Surrogate-model predictions

## Si (elemental silicon), Be-O pair (Be_Si–Oᵢ)
ML-predicted HSE06 hybrid DFT results
remark: shallow levels aren't counted
transition level above valence band (-1/-2): 0.34 eV

## 4H-carborundum, F-Ni pair (Fᵢ–Niᵢ)
ML-estimated HSE06 hybrid DFT results
remark: shallow levels aren't counted
transition level above valence band (+1/0): 0.98 eV

## monoclinic hafnium dioxide, complex of a Re dopant on a Hf site and the vanadium interstitial
ML-HSE06 hybrid DFT results
binding energy (positive if they attract) (Re_Hf(-1) + vanadium_i(-1) → Re_Hf–vanadium_i(-2)): 1.42 eV

## alpha-aluminium oxide [R3̄c], Fe-O pair (Fe_Al–O_Al)
ML-estimated HSE06 hybrid DFT results
binding energy (positive if they attract) (Fe_Al(+1) + O_Al(+1) → Fe_Al–O_Al(+2)): 0.5 eV